Machine-learning estimates for real and hypothetical materials.

ML-r²SCAN and r²SCAN+rVV10 run on Cd(NO3)2·2H2O (P21/c) finished: electronic dielectric constant = 2.6